Estimates for ideal, clean interfaces

According to ML-estimated r2SCAN+rVV10, cubic Pd (110) grown on tetragonal Na₄OI₂ (001) (remark: this method failed a lab check: work of separation) has a work of separation of 0.87 J/m².

According to ML-estimated r2SCAN+rVV10, orthorhombic BaAg₂ (011) grown on tetragonal NbP (001) has a work of separation of 1.91 J/m².